| formula | symmetry | system | method | remark | result |
|---|---|---|---|---|---|
| Cd2GeSiP4 | I-4, tetragonal | Zn atom occupying a Si lattice site | ML-r2SCAN with HSE06 band edges | further charges may be stable | E(+/0) - E_VBM 0.2 eV |
| Ti3Ni6W6C8 | R-3m | (01-18) surface | ML-r2SCAN | - | work function φ 4.4 eV |
| 1L-GeS/Sn(101) | - | - | ML-r2SCAN+rVV10 | - | unrelaxed interfacial cleavage energy 0.5 J/m^2 |
| amorphous Hf49Co36B15 oxide | - | - | ML-r2SCAN with HSE06's shift | a learned potential made the glass; this method failed a lab check | predicted optical band gap Eg from the Tauc plot 4.3 eV |
| RhNi2La6 | Immm, orthorhombic | - | ML-r2SCAN | - | plasma frequency ωp 2.0 eV |
| Pb2Os5Na3 | P4/nmm, tetragonal | - | ML-r2SCAN | - | predicted band gap Eg 0.0 eV |
| amorphous Nb98Al2 oxynitride with 30% N | - | - | ML-r2SCAN with HSE06's shift | a learned potential made the glass; this method failed a lab check | predicted optical band gap Eg from the Tauc plot 3.2 eV |
| β-Ga1.25Al0.75O3/β-Ga1.75In0.25O3 heterojunction on β-Al0.25Ga1.75O3(−201) | - | - | an ML model of a dielectric-dependent hybrid + spin-orbit coupling | this method failed a lab check | valence band lineup (β-Al0.75Ga1.25O3 measured from β-In0.25Ga1.75O3) -0.3 eV |
| Mg11C10N20OKF | Imm2, orthorhombic | - | ML-r2SCAN+rVV10 | - | modulus of rigidity 24 GPa |
| Ti2CN4(20-1) slab | P21/c, monoclinic | - | ML-r2SCAN | - | γ_surf 0.8 J/m^2 |
| Nb3TiNd2Si6 | Pnma, orthorhombic | - | ML-r2SCAN | - | plasma frequency ωp 2.2 eV |
| Ag2Ba(100) slab | Fd-3m, cubic | - | ML-r2SCAN | - | work function φ 2.6 eV |
| CrMnO4(170) slab | Cmcm, orthorhombic | - | ML-r2SCAN | - | ionization potential (IP) 6.2 eV |
| Al2La | Fd-3m, cubic | - | ML-r2SCAN | - | ρ(300 K) 50 μΩ cm |
| I-4 Cu2ZnGeTe4(001) on Fd-3m Si(110), fit 2 | - | - | ML-r2SCAN+rVV10 with HSE06 band edges | - | valence band lineup (Cu2ZnGeTe4 measured from Si) 0.3 eV |
| I4/m CsAgO(110) on R-3m MgB9N(01-15) | - | - | ML-r2SCAN+rVV10 with HSE06 band edges | - | valence band lineup (CsAgO measured from MgB9N) -1.5 eV |
| amorphous Ge39Sb15S26Te20 | - | - | ML-r2SCAN+rVV10 | a learned potential made the glass | density 4.8 g/cm^3 |
| film of trigonal La2O3(0001) on orthorhombic MgGeN2(100) | - | - | ML-r2SCAN+rVV10 with HSE06 band edges | - | valence band lineup (La2O3 measured from MgGeN2) -1.0 eV |
| KCu2H3P2O8F2 | C2/m | - | ML-GW (G₀W₀@r2SCAN) | - | predicted band gap Eg 4.2 eV |
| hexagonal Zr(10-10)/orthorhombic ThS2(001) stack, fit 2 | - | - | ML-r2SCAN+rVV10 with HSE06 band edges | this method failed a lab check | Schottky barrier Φn -0.1 eV |
| SnRb2Br3Cl | P21/c, monoclinic | - | ML-r2SCAN+rVV10 | - | predicted band gap Eg 2.6 eV |
| InZr4 | I4/mmm, tetragonal | - | ML-r2SCAN | - | plasma frequency ωp 3.5 eV |
| Mg2HfSn(SO4)6 | R3 | - | ML-r2SCAN | - | predicted band gap Eg 4.3 eV |
| Pt4Sn2Ca3Sr | Fddd, orthorhombic | - | ML-r2SCAN | - | compression modulus 70 GPa |